amorphous Al60Si22Ba10Zn8 oxide by ML-r2SCAN (remark: a learned potential made the glass) => static dielectric constant 8.1
Rb2Sr4Ca5Ni (R-3m) by ML-r2SCAN+rVV10 => estimated band gap 0.00 eV